formula, symmetry, case, method, remark, result
GaZnCu₆Ba₂, R3̄m, -, ML-r2SCAN meta-GGA, -, Im ε_inter at ħω = 0.5 eV 79
AuPd₆Mg₂, P4₂/mnm, -, ML-r2SCAN meta-GGA, -, R at λ = 650 nm 62 %
Au2AsPd2, C2/m, -, ML-r2SCAN meta-GGA, -, imaginary dielectric function ε2(633 nm) 21
BeCaGe₂Se₄, P2/m, "Se vacancy, optimal growth conditions for forming the defect", ML-r²SCAN+rVV10 with HSE06 band edges, further charges may be stable, formation energy in the 0 charge state with the Fermi level at the valence band maximum 2.1 eV
Co₂ErSi₂, I4/mmm, -, ML-r2SCAN meta-GGA, -, (ρλ)_max (worst transport axis) 19 ×10⁻¹⁶ Ω m²
AlNiPd₂, Cmmm, -, ML-r2SCAN meta-GGA, -, volume-normalized absorption cross section of a small nanosphere in water (400–700 nm) 17 μm²/μm³
C₂H₁₄N₆O₆P₂Cd, Fdd2, -, ML-r²SCAN+rVV10, -, Debye characteristic temperature 360 K
CuRu₅Nb₆, Immm, -, ML-r2SCAN meta-GGA, -, ρ × λ (best axis) 11 ×10⁻¹⁶ Ω m²
Rh₆WIn₅, Immm, -, ML-r2SCAN meta-GGA, -, luminous transmittance T_lum for a 10 nm thin film 21 %
In₂CuPdZr, I4̄m2, -, ML-r2SCAN meta-GGA, -, mean sound speed 2.2 km s⁻¹
Fm-3m HgF2(100) on P4mm BaTiO3(110), -, -, ML-r²SCAN+rVV10 with HSE06 band edges, -, conduction band step from the substrate to the film -2.3 eV
In₅NaSe₇, P2₁/m, -, ML-r²SCAN+rVV10, -, 13 component of the elastic stiffness tensor in Voigt notation 28 GPa
ZnSb₂S₆, C2/c, "Cl at the S position, optimal growth conditions for forming the defect", ML-r²SCAN with HSE06 band edges, further charges may be stable, formation energy in the +1 charge state with the Fermi level at the valence band maximum -0.5 eV
Na₂Sb₅O₃S₂C₂N₂F₉, P1̄, -, ML-r²SCAN+rVV10 shifted to the HSE06 gap, -, energy at which direct absorption first reaches 1 per micrometre 4.2 eV
In₀.₃₁₂₅Ga₀.₆₈₇₅As₀.₈₇₅P₀.₁₂₅/GaAs₁₋ₓPₓ (x = 0.4375) heterojunction grown on GaAs(001), -, -, ML-HSE06 + SOC, -, estimated Eg(first layer) 1.0 eV
TaLaCa₂O₆, R3̄, 300 K, ML-r2SCAN meta-GGA, -, heat-capacity-weighted phonon–phonon linewidth in per cent of frequency 4.4